Estimated by a model fitted to DFT

compound  space group  case  method  result
monoclinic HfO2  -  As_O-Ta_Hf complex  estimated HSE06  Fermi-level-dependent binding energy at the host's own trapped hole's level -1.34 eV
zinc-blende ZnTe  -  Be on Zn's site next to Ti on Zn's site  ML-predicted HSE06  binding energy (positive if they attract) (Be_Zn(0) + Ti_Zn(-1) → Be_Zn–Ti_Zn(-1)) 0.07 eV
wurtzite GaN  P63mc  vacancy of N next to a vacancy of N  ML-predicted HSE06  defect-pair binding energy for v_N(+1) + v_N(+1) → v_N–v_N(+2) -0.23 eV
α-Al2O3  R-3c  C at an O site next to a K atom at an interstitial site  ML-estimated HSE06  binding energy (positive if they attract) (C_O(+2) + K_i(+1) → C_O–K_i(+3)) -0.07 eV
antiferrodistortive SrTiO3  -  V_O-Cu_i complex  ML-estimated HSE06  neutral complex dissociation energy 0.2 eV
rutile GeO2  P42/mnm  aluminum atom occupying a germanium site next to an extra, interstitial potassium atom  ML-HSE06  binding energy with the Fermi level at the conduction band's bottom 0.56 eV
α-quartz SiO2  -  single C interstitial adjacent to one C atom in an interstitial position  ML-estimated HSE06  binding energy, neutral complex from neutral partners 3.67 eV
bulk 2H-WS2  -  one Cl atom in place of a host S atom adjacent to the Ga-on-W substitution  ML-predicted HSE06  binding energy for all-neutral constituents 2.11 eV
SiGe, ordered as zinc blende (the real alloy is random)  -  W on Si's site next to interstitial O  ML-predicted HSE06  defect-pair binding energy for W_Si(0) + O_i(0) → W_Si–O_i(0) 0.41 eV
4H-SiC  P63mc  O interstitial paired with Fe at a site normally held by Si at nearest-neighbour distance  surrogate HSE06  stabilization energy of the pair in Fe_Si(-1) + O_i(-2) → Fe_Si–O_i(-3) -0.27 eV
wurtzite AlN  P63mc  Na interstitial beside substitutional As on the Al sublattice  surrogate HSE06  binding energy in the neutral charge state 1.73 eV
zinc-blende InP  -  1NN complex of a vacant In site with the Na_In substitutional defect  ML-estimated HSE06  binding energy associated with Na_In(0) + v_In(0) + h⁺ → Na_In–v_In(+1) 1.53 eV
h-BN  P63/mmc  W replacing a B atom paired with an extra, interstitial Mn atom  ML-predicted HSE06  binding energy (positive if they attract) (W_B(-1) + Mn_i(-1) → W_B–Mn_i(-2)) 2.06 eV
wurtzite ZnO  -  Hf at a site normally held by Zn with O at a site normally held by Zn as its nearest neighbour  estimated HSE06  complex binding energy for total charge +2 0.92 eV
zinc-blende GaAs  F-43m  1NN complex of Sr substituting for Ga with substitutional Ga on the As site  estimated HSE06  defect-pair binding energy for Ga_As(0) + Sr_Ga(-1) → Ga_As–Sr_Ga(-1) 0.55 eV
diamond-cubic Ge  Fd-3m  bismuth substituting for germanium paired with a carbon atom at an interstitial site  ML-predicted HSE06  fixed-charge binding energy for Bi_Ge(+1) + C_i(-1) + e⁻ → Bi_Ge–C_i(-1) 0.73 eV